GdScBr4 (P1) / ML-r2SCAN+D4 / ΔE_f -1.90 eV atom⁻¹